Surrogate-model predictions

The Sn-on-Al substitution next to substitutional Sc on the Al site in alpha-Al2O3 [R-3c] was studied in ML-HSE06 (remark: shallow levels aren't counted), where its transition level above valence band (-2/-3) equals 7.88 eV.

Within surrogate r2SCAN, the interstitial Ta atom with charge 0 in ZrO2 (tetragonal) is found to have a kinetic barrier to long-range diffusion of 1.7 eV.

A W atom occupying a Hf site next to Y replacing a Hf atom in polar orthorhombic HfO2 [Pca21] was studied in ML-estimated HSE06 (remark: shallow levels aren't counted), where its transition level above valence band (-2/-4) equals 5.27 eV.

Within ML-HSE06, Ca on interstitial sites in the +2 charge state in zinc-blende AlAs is found to have an activation energy for migration of 1.58 eV.